A fitted model's guesses for materials that may not exist (not first-principles results)

[ML-r2SCAN+rVV10] K2Ag2SnTe4 [C2]: E_f = -0.58 eV per atom
[ML-r2SCAN+rVV10] Sc₂Pd₃S₆ [P6₃/mmc], pair of Sc_S and S_Sc antisite defects, charge: 0: energy cost of swapping two nearby atoms = 4.65 eV
[ML-r2SCAN] ZrNi on CdTe(001): interface energy per unit area = 0.23 J/m2
[ML-r2SCAN] Ba₃Zr/amorphous HfO₂, with 7 interfacial O atoms per nm² (remark: a learned potential made the glass): unrelaxed work of adhesion = 2.91 J/m2
[ML-r2SCAN] (111) MoSrO₄ surface [P2₁/c]: E_surf = 0.42 J/m2
[ML-r2SCAN+U] YCoSnO4 [Imma]: hole mass = 1.69 m_e
[ML-r2SCAN] Ga₁₅Cr₂AlTe₄Se₂₀ [P1]: static k value = 10.1
[ML-r2SCAN] (112) FeMnScB₂ surface [I-4m2]: workfunction = 4.13 eV
[ML-r2SCANh] Bi₃Ca₄SO₁₅ [P1]: static k value = 15.5
[ML-r2SCAN] (12-2) InPdCuMn surface [P2₁/m]: workfunction = 4.43 eV
[an ML model of a learned potential] amorphous Mg46Si33Al21 oxide: ρ_mass = 2.70 g/cm³
[ML-r2SCAN] CoPt₄CsB₂ [I-42m]: bulk modulus K = 87 GPa
[ML-r2SCAN+rVV10] Be₄OSe₃ [I-42m], temperature: 300: direction-averaged phonon thermal conductivity of the isotopically pure crystal at 300 K from the Boltzmann transport equation with r2SCAN = 58 W/m-K
[ML-r2SCAN+rVV10] Na(110) on MoSi₂(101) (remark: this method failed a lab check): ideal work of separation (W_sep) = 1.51 J/m2
[ML-r2SCAN] CrTa₃/amorphous ZrO₂ (remark: a learned potential made the glass): unrelaxed work of adhesion = 3.59 J/m2
[ML-r2SCAN] LaF₃ [Pnma]: static k value = 13.5
[ML-HSE06] AgSr₂Cl₆ [P2₁/c]: clamped-ion dielectric permittivity ε(∞) = 3.47
[ML-r2SCAN+rVV10] CdMg₃Sb₂Cl₂ [I-42d]: CBM effective mass = 0.230 m_e
[ML-r2SCAN with HSE06 band edges] SrSb₂O₆ [P-31m], point defect K_Sr (remark: further charges may be stable): ε(0/-1) − E_v = 1.32 eV
[ML-HSE06] InYN₂ [Pmc2₁]: E_f = -0.78 eV per atom
[ML-r2SCAN] (010) ErP₅O₁₄ surface [C2/c] (remark: 4f levels left out): ionisation energy = 8.80 eV
[ML-r2SCAN] Sn₂MgLa₆S₁₄ [P3]: CBM effective mass = 1.77 m_e
[ML-HSE06 + SOC] GaAs0.25Sb0.75/In0.25Al0.75As on Al0.375Ga0.625Sb(001) (remark: this method failed a lab check): band offset VBM(first layer) − VBM(second layer) = 0.67 eV
[ML-r2SCAN] AlNi₁₄Si [P4/mmm]: G = 95 GPa